These notes report only estimates from a machine-learned model of what the named methods would give, not calculations or measurements. Some random noise has been added.

With exchange and correlation described by surrogate r2SCAN, the relaxed separation work (lower of the values for leaving the impurity on the film or on the substrate) for a film of W(110) on Ti2N(111) (anti-rutile structure) with B at an areal density of 13.5 nm^-2 at the interface (remark: not checked against measurements) is 3.4 J/m².
The predicted relaxed interfacial work of separation for Pb(001) on NiSi(011) (MnP structure) with 8.1 B atoms per square nanometre between them (remark: not checked against measurements), using surrogate r2SCAN, is 0.71 J/m².
What does surrogate r2SCAN give for the work of adhesion (energy per area to part the interface into relaxed surfaces, leaving the impurity where the energy is lower) of MoSi2(110) (molybdenum disilicide structure) covered first with 5.7 Cl atoms per square nanometre and then with Bi(0001) (remark: not checked against measurements)? 0.2 J/m2.
Surrogate r2SCAN+rVV10 puts the relaxed adhesion energy (work per area to split the interface, minimized over which surface keeps the impurity) for Be(0001) on B-ended aluminium diboride-type TaB2(0001) with 6.9e14 atoms/cm² of B where the two meet (remark: this method has passed no lab check, and failed one on pairs that react) at 2.1 J/m2.
Question: For the Al3Sc(111)/Ti-ended TiB2(0001) (aluminium diboride structure) junction incorporating 9.7e14 N atoms per square centimetre (remark: not checked against measurements), what is the relaxed adhesion energy (work per area to split the interface, minimized over which surface keeps the impurity) in surrogate r2SCAN? Answer: 3.4 J/m².
In surrogate r2SCAN, the interfacial work of separation associated with Co(0001) in contact with PdCoO2(01-12) (delafossite structure) across an interface containing 1/2 ML of Cl (remark: not checked against measurements) is about 0.39 J/m².
The interfacial work of separation (both surfaces relaxed, impurity retained by the one that binds it more strongly) obtained with surrogate r2SCAN+rVV10 for Sb(0001) on Si-ended W5Si3-type W5Si3(110) with a sheet density of 2.2e14 Cl atoms per cm² trapped beneath the film (remark: this method has passed no lab check, and failed one on pairs that react) is 0.32 J/m2.
Based on surrogate r2SCAN, the relaxed separation energy per unit area for Fe(110) on NaCl(110) (rock salt structure) with 12.2 atoms/nm² of Si where the two meet (remark: not checked against measurements) is estimated at about 0.1 J/m2.
As for the interface between Cd(0001) and B-ended CuAl2-type Ta2B(001) containing 7.0 atoms/nm² of F (remark: not checked against measurements), the work of adhesion (energy per area to part the interface into relaxed surfaces, leaving the impurity where the energy is lower) with surrogate r2SCAN comes out at 0.3 J/m2.
Density functional theory with surrogate r2SCAN puts the relaxed work of separation for the Cd(0001)/litharge-type SnO(001) interface with 8.7e14 H atoms per square centimetre (remark: not checked against measurements) at 0.3 J/m².
Question: For the Mo(110)/TaN-ended ε-Fe2N-type Ta2N(11-21) interface after the addition of a sheet density of 9.8e14 P atoms per cm² (remark: this method has passed no lab check, and failed one on pairs that react), what is the work of adhesion (energy per area to part the interface into relaxed surfaces, leaving the impurity where the energy is lower) in surrogate r2SCAN+rVV10? Answer: 3.2 J/m².
Based on surrogate r2SCAN+rVV10, the relaxed adhesion energy (work per area to split the interface, minimized over which surface keeps the impurity) for Cu(111)/B-ended ZrB2(0001) (aluminium diboride structure) with 6.6 B atoms per square nanometre between film and substrate (remark: this method has passed no lab check, and failed one on pairs that react) is estimated at about 3.5 J/m².
The surrogate r2SCAN+rVV10 number for the work of separation after relaxation of the Au(111)/Ti-ended aluminium diboride-type TiB2(0001) junction incorporating Al at an areal density of 12.6 nm^-2 (remark: this method has passed no lab check, and failed one on pairs that react) is about 3.0 J/m².
The surrogate r2SCAN+rVV10 result for the relaxed work of adhesion of an overlayer of Al3Sc(111) on HfSi(210) (FeB structure) with a sheet density of 5.7e14 Si atoms per cm² at the buried interface (remark: this method has passed no lab check, and failed one on pairs that react) is 2.15 J/m².
Based on surrogate r2SCAN+rVV10, the relaxed film-substrate work of separation for the Au(111)/Ni2Si(210) (Co2Si structure) junction incorporating 3.2 F atoms per square nanometre (remark: this method has passed no lab check, and failed one on pairs that react) is estimated at 1.6 J/m².
